Surrogate-model predictions

When the nearest-neighbour pair of Si substituting for Mo and a vacancy left by a missing S atom in bulk 2H-MoS2 is calculated with ML-predicted HSE06, the charge-neutral pair binding energy is 0.55 eV. When the Ti_Si-Zr_C complex in 4H-SiC (space group P63mc) is calculated with ML-predicted HSE06, the binding energy (positive if they attract) (between neutral defects) is 0.66 eV. We ran ML-predicted HSE06 on the first-neighbour pair formed by the O-on-C substitution and the Ba_C substitutional defect in diamond and found that its binding energy for Ba_C(-1) + O_C(0) → Ba_C–O_C(-1) is 6.06 eV. We ran ML-HSE06 on Ca at a site normally held by Ga and a single Hf atom replacing In on neighbouring sites in InGaZnO4 (space group P2/m) (an ordered alloy) and found that its binding energy for E_F pinned at the conduction band's bottom is 0.44 eV. We ran estimated HSE06 on a single Co interstitial next to Ta substituting for Ga in wurtzite GaN and found that its fixed-charge binding energy (q = +4) is -1.68 eV. When a complex of Al substituting for Si and a Sn atom occupying a Si site in hafnon, HfSiO4 is calculated with ML-estimated HSE06, the binding energy with pair and constituents neutral is 0.09 eV. We ran estimated HSE06 on the nearest-neighbour pair of a single Ti atom replacing In and Ag occupying one In site in bixbyite In2O3 (space group Ia-3) and found that its binding energy evaluated at the host's own trapped hole's level is -0.04 eV. We ran surrogate HSE06 on an interstitial C atom and an interstitial Na atom on neighbouring sites in Si-I and found that its neutral-state association energy is 1.2 eV. We ran ML-HSE06 on the Hf_Al-Mn_Al complex in θ-Al2O3 and found that its binding energy for Hf_Al(0) + Mn_Al(-1) → Hf_Al–Mn_Al(-1) is 0.51 eV. When substitutional Y on the Si sublattice beside Ga in place of one Si atom in α-quartz SiO2 is calculated with surrogate HSE06, the neutral binding energy is 1.19 eV. We ran estimated HSE06 on titanium substituting for gallium next to a hydrogen atom at an interstitial site in β-Ga2O3 and found that its charge-neutral pair binding energy is 0.02 eV. When Be on Si's site next to P on O's site in Si2N2O (space group Cmc21) is calculated with surrogate HSE06, the binding energy (positive if they attract) (between neutral defects) is 3.3 eV. When the Li_i defect with Te substituting for As as its nearest neighbour in ZB GaAs is calculated with ML-predicted HSE06, the binding energy (positive if they attract) (Te_As(+1) + Li_i(+1) → Te_As–Li_i(+2)) is -0.34 eV. We ran estimated HSE06 on one Ga atom in place of a host O atom with the H_i defect as its nearest neighbour in cubic Y2O3 and found that its complex binding energy, Ga_O(+1) + H_i(+1) → Ga_O–H_i(+2) is 0.8 eV. We ran surrogate HSE06 on a single B atom replacing Zn next to Cu on the Zn sublattice in cubic ZnS and found that its energy released by the reaction B_Zn(+1) + Cu_Zn(-1) → B_Zn–Cu_Zn(0) is 0.59 eV. We ran ML-predicted HSE06 on a single Sr atom replacing Ga in the first coordination shell of the Sr-on-Ga substitution in GaSb-I and found that its binding energy of the neutral pair is -0.03 eV. When Si on Ga's site next to interstitial Fe in zinc-blende GaP is calculated with surrogate HSE06, the energy lowering upon pairing, Si_Ga(+1) + Fe_i(0) → Si_Ga–Fe_i(+1) is 0.08 eV. When a vacancy left by a missing Sr atom and Y substituting for Ti side by side in tetragonal SrTiO3 (space group I4/mcm) is calculated with ML-predicted HSE06, the binding energy (positive if they attract) (Fermi level at mid-gap) is -0.14 eV. We ran surrogate HSE06 on an oxygen vacancy next to an extra, interstitial cobalt atom in litharge-type SnO and found that its fixed-charge binding energy (q = +2) is 0.84 eV. We ran ML-estimated HSE06 on the Se_N substitutional defect and the Ca-on-Al substitution side by side in wurtzite AlN (space group P63mc) and found that its binding energy for all-neutral constituents is 4.89 eV. When the Cd_Si-H_i complex in zinc-blende SiGe (space group F-43m) (an ordered alloy) is calculated with surrogate HSE06, the neutral-state association energy is 1.54 eV. When N replacing an As atom next to P on the B site in zinc-blende BAs is calculated with surrogate HSE06, the stabilization energy of the pair in N_As(-1) + P_B(0) → N_As–P_B(-1) is 1.82 eV. We ran ML-HSE06 on N on Ge's site next to Te on Ge's site in germanium and found that its binding energy (positive if they attract) (N_Ge(-1) + Te_Ge(+2) → N_Ge–Te_Ge(+1)) is 1.77 eV. We ran surrogate HSE06 on a complex of Fe replacing a Hf atom and Ti replacing a Hf atom in monoclinic HfO2 (space group P21/c) and found that its pair binding energy (Fe_Hf(+1) + Ti_Hf(+1) → Fe_Hf–Ti_Hf(+2)) is -0.02 eV.